Machine-learning estimates, not calculations

cuprite Cu₂O, nitrogen–vacancy defect pair (N_{O}–V_{Cu})
functional: ML-DFT-HSE06
remark: shallow levels aren't counted
trap level Et − Ev (2-/-): 1.85 eV

GaInO₄Zn (P2/m), selenium–silicon defect pair (Se_{O}–Si_{O}), ordered alloy structure
functional: estimated DFT-HSE06
remark: shallow levels aren't counted
trap level Et − Ev (-/0): 2.68 eV

theta-Al₂O₃, germanium–phosphorus defect pair (Ge_{Al}–P_{O})
functional: ML-DFT-HSE06
remark: shallow levels aren't counted
trap level Et − Ev (+/2+): 1.65 eV

bixbyite In₂O₃, arsenic–zirconium defect pair (As_{O}–Zr_{In})
functional: ML-predicted DFT-HSE06
remark: shallow levels aren't counted
trap level Et − Ev (4+/6+): 0.97 eV

diamond cubic Si (Fd3̄m), lithium–lithium defect pair (Liᵢ–Liᵢ)
functional: ML-predicted DFT-HSE06
remark: shallow levels aren't counted
trap level Et − Ev (0/2+): 0.96 eV

tetragonal O₃SrTi (I4/mcm), selenium–vacancy defect pair (Se_{O}–V_{Sr})
functional: ML-DFT-HSE06
remark: shallow levels aren't counted
trap level Et − Ev (2-/0): 1.64 eV

CuAu-I ordered InGaAs2 (P-4m2), Cl on As's site next to a vacancy of As, an ordered alloy
functional: ML-predicted DFT-HSE06
remark: shallow levels aren't counted
trap level Et − Ev (+/2+): 0.32 eV

cubic diamond (C), gold–scandium defect pair (Au_{C}–Sc_{C})
functional: ML-DFT-HSE06
remark: shallow levels aren't counted
trap level Et − Ev (0/+): 0.79 eV